Neural-network predictions for real and hypothetical materials:

Te0.68Zr0.17P0.15O2.075 glass | ML-r²SCAN+rVV10 (remark: a learned potential made the glass) | density: 5.05 g cm⁻³
Si0.4Al0.31Zr0.29O1.845 glass | ML-r²SCAN+rVV10 (remark: a learned potential made the glass) | density: 3.43 g cm⁻³
B4Fe91Nb3Si2 glass | ML-DFT-r2SCAN (remark: a learned potential made the glass) | density: 7.58 g cm⁻³
amorphous Si25Nb24Se51 | ML-r²SCAN+rVV10 (remark: a learned potential made the glass) | density: 4.30 g cm⁻³
Si0.88Al0.12OxNy glass (N/(N+O) = 0.45) | ML-r²SCAN+rVV10 (remark: a learned potential made the glass) | density: 2.75 g cm⁻³
Bi0.72Pb0.23Hf0.05O1.41 glass | ML-r²SCAN+rVV10 (remark: a learned potential made the glass) | density: 8.31 g cm⁻³
Y0.64Ta0.2Ti0.16O1.78 glass | ML-r²SCAN+rVV10 (remark: a learned potential made the glass) | density: 5.81 g cm⁻³
amorphous Fe62Mg25B6Si7 | ML-DFT-r2SCAN (remark: a learned potential made the glass) | density: 5.33 g cm⁻³